Predictions of a model fitted to DFT for possibly hypothetical materials

Formula  Space group  System  Functional  Remark  Result
Ni4Nb2O9  P-3c1  -  ML-r2SCAN  -  shear modulus of elasticity 72 GPa
Ti2Pd3/In2AsP(001) stack  -  -  ML-r2SCAN  -  interface energy per unit area 0.15 J m⁻²
Te  Fm-3m  dilute Rh solute  ML-r2SCAN  -  dissolution energy from the elemental solute -0.99 eV
Hf2Te  P63/mmc  (0001) surface  ML-RPBE  -  RPBE adsorption energy of OH -2.01 eV
Be3Zr on amorphous HfO2  -  -  ML-r2SCAN  a learned potential made the glass  unrelaxed Wad 3.42 J m⁻²
indium arsenide covered by NbTaO5  -  -  ML-r²SCAN with hybrid band edges  a learned potential made the glass; this method failed a lab check  band offset CBM(NbTaO5) − CBM(InAs) 2.18 eV
SrSnS3  Pnma  lithium-for-strontium substitution, at the defect's most favorable μ limit  ML-r²SCAN with HSE06 band edges  further charges may be stable  formation energy with the Fermi level at midgap 0.91 eV
Ga2Si3S  I-4m2  (116) face  ML-r²SCAN+rVV10  -  specific surface energy 1.11 J m⁻²
Hf2PbN  P63/mmc  -  ML-r²SCAN, quasi-harmonic to first order  -  r²SCAN orientation-averaged coefficient of linear thermal expansion at 300 K 9.3 10⁻⁶/K
NiIrSi2  Pmn21  (110) face  ML-r2SCAN  -  WF 4.76 eV
melt-quenched amorphous antimony-tellurium-selenium (26 at.% Sb, 40 at.% Te and 34 at.% Se)  -  -  ML-r²SCAN+D3  a learned potential made the glass  per-atom formation energy -0.04 eV atom⁻¹
β-Ga1.5In0.5O3/β-Ga2O3 heterojunction grown on β-AlIn0.25Ga0.75O3(001)  -  -  an ML model of a dielectric-dependent hybrid + spin-orbit coupling  this method failed a lab check  band offset VBM(β-In0.5Ga1.5O3) − VBM(β-Ga2O3) 0.15 eV
LiScNbC3  Cmcm  (100) face  ML-PBEsol  -  specific surface energy 1.41 J m⁻²
GeB14Se15S7  C2/c  -  ML-r²SCAN+rVV10  without LO-TO splitting  top zone-centre optical mode 914 cm^-1
film of nickel(001) on calcium fluoride (110)  -  -  ML-r²SCAN+rVV10 with HSE06 band edges  -  n-type Schottky barrier height 4.11 eV
Au2AlO2  P-3m1  neutral vacancy on the gold sublattice, Au-rich growth conditions  ML-r2SCAN  -  ΔEf 0.34 eV
film of thallium(0001) on tantalum pentoxide (100)  -  -  ML-r²SCAN+rVV10 with HSE06 band edges  -  n-type Schottky barrier height 0.36 eV
AgRhSe2  P63/mmc  -  ML-r2SCAN  -  B0 82 GPa
melt-quenched amorphous La29.6Bi10.4O60  -  -  ML-r²SCAN+rVV10  a learned potential made the glass  mass density ρm 6.77 g/cc
Cs4(CN)Br3  Cm  (010) face  ML-r2SCAN  -  valence band maximum below the vacuum level 5.14 eV
calcium hexafluoroplatinate (01-12)/strontium bismuth tantalate (100) heterostructure  -  -  ML-r²SCAN+rVV10 with HSE06 band edges  -  band offset VBM(CaPtF6) − VBM(SrBi2Ta2O9) -0.80 eV
C10H10S8  P-1  -  ML-r²SCAN+rVV10  -  mh 4.1 m₀
HfNb3C3  I4132  -  ML-r²SCAN, quasi-harmonic to first order  -  r²SCAN orientation-averaged coefficient of linear thermal expansion at 300 K 4.9 10⁻⁶/K
Gd4Ti3O12  P-1  Gd and Ti on each other's sites, charge: 0  ML-r2SCAN  -  close anti-site pair energy 1.54 eV